Estimated by a model fitted to DFT

estimated r2SCAN+rVV10 run on I4/mmm Ca4Bi2O(001) on Pm-3m KZnF3(100) finished: ideal work of separation (W_sep) = 0.9 J m⁻²
estimated r2SCAN+rVV10 run on Zr5Si3(0001)/CaMg2Sb2(0001) interface (remark: this method failed a lab check: work of separation) finished: ideal work of separation (W_sep) = 2.4 J m⁻²
estimated r2SCAN+rVV10 run on BaZrO3(100)/SnF4(001) interface finished: ideal work of separation (W_sep) = 0.6 J m⁻²
estimated r2SCAN+rVV10 run on Tc(0001)/ScGe(001) interface finished: ideal work of separation (W_sep) = 3.2 J m⁻²
estimated r2SCAN+rVV10 run on Ta2GaC(0001)/BaMoO4(101) interface (remark: this method failed a lab check: work of separation) finished: ideal work of separation (W_sep) = 1.1 J m⁻²
estimated r2SCAN+rVV10 run on Cmcm BaPd(010) on I4/mmm Ca4As2O(001) (remark: this method failed a lab check: work of separation) finished: ideal work of separation (W_sep) = 1 J m⁻²
estimated r2SCAN+rVV10 run on Ta2O5(110)/K2SO4(100) interface finished: ideal work of separation (W_sep) = 0.7 J m⁻²
estimated r2SCAN+rVV10 run on ZrGe(110)/MgO2H2(0001) interface (remark: this method failed a lab check: work of separation) finished: ideal work of separation (W_sep) = 0.8 J m⁻²
estimated r2SCAN+rVV10 run on Hf(0001) on ScB2(10−11) (aluminium diboride structure) (remark: this method has passed no lab check, and failed one on pairs that react) finished: separation work = 3.4 J m⁻²
estimated r2SCAN+rVV10 run on InPS4(100)/RbNdS2(10-14) interface finished: ideal work of separation (W_sep) = 0.3 J m⁻²
estimated r2SCAN+rVV10 run on Cmc21 WP2(010) on Pnma Ca2Sn(001) (remark: this method failed a lab check: work of separation) finished: ideal work of separation (W_sep) = 1.6 J m⁻²
estimated r2SCAN+rVV10 run on I4/mcm W5Si3(110) on P-1 Te3SeO8(001) (remark: this method failed a lab check: work of separation) finished: ideal work of separation (W_sep) = 3.8 J m⁻²
estimated r2SCAN+rVV10 run on Amm2 KNbO3(010) on I4/mmm SnF4(001) finished: ideal work of separation (W_sep) = 0.5 J m⁻²
estimated r2SCAN+rVV10 run on Pm-3n Nb3Au(100) on Fm-3m LaMg3(100) finished: ideal work of separation (W_sep) = 2.9 J m⁻²
estimated r2SCAN+rVV10 run on Pnnm OsP2(010) on Fd-3m C(110) finished: ideal work of separation (W_sep) = 3.2 J m⁻²
estimated r2SCAN+rVV10 run on Pd20Te7(01-12)/Nb(110) interface finished: ideal work of separation (W_sep) = 3.7 J m⁻²
estimated r2SCAN+rVV10 run on NiSi(001)/BaBr2(001) interface (remark: this method failed a lab check: work of separation) finished: ideal work of separation (W_sep) = 0.5 J m⁻²
estimated r2SCAN+rVV10 run on Cu2SnTe3(121)/CaMg2Sb2(10-11) interface (remark: this method failed a lab check: work of separation) finished: ideal work of separation (W_sep) = 0.6 J m⁻²
estimated r2SCAN+rVV10 run on HgCdO2(11-1)/KrF2(101) interface finished: ideal work of separation (W_sep) = 0.5 J m⁻²
estimated r2SCAN+rVV10 run on ScPt3(100)/Sr2Ru3O10(10-1) interface finished: ideal work of separation (W_sep) = 3.7 J m⁻²
estimated r2SCAN+rVV10 run on NdSF(001)/Sb2Se3(100) interface finished: ideal work of separation (W_sep) = 0.3 J m⁻²
estimated r2SCAN+rVV10 run on MnS(100)/Ba2ZnSb2(010) interface finished: ideal work of separation (W_sep) = 0.7 J m⁻²
estimated r2SCAN+rVV10 run on PtGe2(110)/As2Se3(010) interface (remark: this method failed a lab check: work of separation) finished: ideal work of separation (W_sep) = 0.4 J m⁻²
estimated r2SCAN+rVV10 run on Re(10-10)/Bi2MoO6(110) interface (remark: this method failed a lab check: work of separation) finished: ideal work of separation (W_sep) = 2 J m⁻²
estimated r2SCAN+rVV10 run on PtGe2(010)/SnS(100) interface (remark: this method failed a lab check: work of separation) finished: ideal work of separation (W_sep) = 0.6 J m⁻²
estimated r2SCAN+rVV10 run on Cu6Sn5(100)/BaGeF6(01-12) interface (remark: this method failed a lab check: work of separation) finished: ideal work of separation (W_sep) = 0.5 J m⁻²
estimated r2SCAN+rVV10 run on P4/mmm MnPt(001) on I4/mmm MoSi2(001) finished: ideal work of separation (W_sep) = 3.5 J m⁻²
estimated r2SCAN+rVV10 run on Pm-3m AuZn(100) on Cmcm VB(010) finished: ideal work of separation (W_sep) = 3.5 J m⁻²
estimated r2SCAN+rVV10 run on C2/c Cu6Sn5(100) on R-3c RhF3(10-14) (remark: this method failed a lab check: work of separation) finished: ideal work of separation (W_sep) = 2.5 J m⁻²
estimated r2SCAN+rVV10 run on Pm-3n Nb3Pt(100) on Pm-3m TmAu(100) finished: ideal work of separation (W_sep) = 3.8 J m⁻²
estimated r2SCAN+rVV10 run on Nb3Te(110)/MgB2(10-11) interface finished: ideal work of separation (W_sep) = 4.1 J m⁻²
estimated r2SCAN+rVV10 run on Ge(110)/AgIn5Se8(001) interface finished: ideal work of separation (W_sep) = 0.5 J m⁻²